Estimates, from a fitted model

ML-estimated effective electron mass [m₀]:
Ba2TiRh2Se3S4 = 0.82
Zn2Si [#225] = 0.294
Cs0.83Fe1.72Se1.5Te0.5 [#139] = 4.67
Cd1.4355Mg0.0145In1.1Sn0.45O4 [#227] = 0.204
LiIn5O8 = 0.250
EuTe4Y2 = 0.51
EuPO3 = 0.90
LiCdSb = 0.085